compound; space group; case; method; remark; result
monoclinic Ta2Tl4WI8Cl10; C2/m; -; ML-r²SCAN+rVV10; -; effective mass of holes 1.83 m₀
ZrGa contact to BP(110); -; -; ML-DFT (r2SCAN); -; areal energy density of the interface 0.80 J/m2
Zr2Co contact to 6H-SiC(000-1); -; -; ML-DFT (r2SCAN); -; areal energy density of the interface 0.80 J/m2
orthorhombic Fe2O(O2)2; Imm2; evaluated at temperature T = 300 K; ML-r²SCAN+U; -; phonon thermal conductivity of the isotopically pure crystal 7.3 W/mK
Hf(0001)/wolframite-type MgWO4(−111) stack; -; -; ML-r²SCAN+rVV10; this method failed a lab check; reversible work per unit area to separate the interface into two free surfaces 2.86 J/m2
Ni2In on InGaP2(110); -; -; ML-DFT (r2SCAN); -; areal energy density of the interface 0.09 J/m2
orthorhombic CrUS3; Pnma; -; ML-hybrid DFT (HSE06); -; estimated bandgap 0.91 eV
monoclinic PdSeO3; C2/m; (001) facet; ML-r²SCAN+rVV10; -; specific surface energy 0.23 J/m2